formula; symmetry; system; theory; remark; result
MgGeN2; Pna2_1; germanium antisite on the nitrogen site; ML-HSE06; further charges may be stable; transition level ε(+/0) measured from the VBM 1.54 eV
WRh2Zn; I-4m2; -; ML-r²SCAN; -; shear modulus 103 GPa